Learned estimates of DFT results for possibly hypothetical materials (not simulated directly):

a-Al0.48Si0.29Sr0.15Zr0.08Ox by ML-r2SCAN+rVV10 (remark: a learned potential made the glass) => per-atom formation energy -3.21 eV/atom
Ta12In3Ni2Te28 [F-43m] by ML-r2SCAN+rVV10 => modulus of rigidity 23.4 GPa
Sr7NpTa4O20 [P-1] by ML-HSE06 => ion-clamped dielectric constant 3.90
In2SnPb4I2O7 [C2] by ML-r2SCAN, quasi-harmonic to first order => α_V/3 at 300 K (r2SCAN) 12.9 ppm/K